Machine-learning estimates, not calculations

Fm-3m CaS(100) on I-42m Cu2ZnGeSe4(001)
functional: ML-estimated r2SCAN+rVV10
work of separation: 0.78 J/m2

AgCd2GaS4(100) with a Pt2Si(100) overlayer
functional: ML-estimated r2SCAN+rVV10
remark: this method failed a lab check: work of separation
work of separation: 1.26 J/m2

AlSb(100) with an Ag3AsS3(11-20) overlayer
functional: ML-estimated r2SCAN+rVV10
work of separation: 1.27 J/m2

NbSe3(10-1) with a Ta(110) overlayer
functional: ML-estimated r2SCAN+rVV10
work of separation: 2.4 J/m2

CoSi2(111) with a Cd(10-10) overlayer
functional: ML-estimated r2SCAN+rVV10
work of separation: 1.59 J/m2

SnSe(100) [Pnma] with a Co2MnSi(211) overlayer
functional: ML-estimated r2SCAN+rVV10
remark: this method failed a lab check: work of separation
work of separation: 1.57 J/m2

Ca-ended CaZrO3(010)–Ta(110) interface
functional: ML-estimated r2SCAN+rVV10
remark: this method failed a lab check: a work of adhesion's change between two substrates
work of separation: 1.68 J/m2

LaRu2(100) with an Ir2Si(001) overlayer
functional: ML-estimated r2SCAN+rVV10
work of separation: 3.79 J/m2

LaOBr(001) with a MgRh2O4(100) overlayer
functional: ML-estimated r2SCAN+rVV10
work of separation: 1.13 J/m2

ScSe(100) with a Co2MnGa(100) overlayer
functional: ML-estimated r2SCAN+rVV10
work of separation: 2.4 J/m2

Fd-3m TiW(110) [bcc (110)] on Pnma ThS2(100)
functional: ML-estimated r2SCAN+rVV10
remark: this method failed a lab check: work of separation
work of separation: 2.43 J/m2

NdGa2(0001) with a TbTe(100) overlayer
functional: ML-estimated r2SCAN+rVV10
work of separation: 1.63 J/m2

Nb2GaC(0001) with a Pd2B(010) overlayer
functional: ML-estimated r2SCAN+rVV10
work of separation: 4.38 J/m2

SiC(110) [F-43m] with a CaI2(0001) overlayer
functional: ML-estimated r2SCAN+rVV10
work of separation: 0.23 J/m2

CuScO2(10-10) with a ScN(100) overlayer
functional: ML-estimated r2SCAN+rVV10
work of separation: 1.26 J/m2

Im-3m V(111) on Fm-3m TaN(100)
functional: ML-estimated r2SCAN+rVV10
work of separation: 4.48 J/m2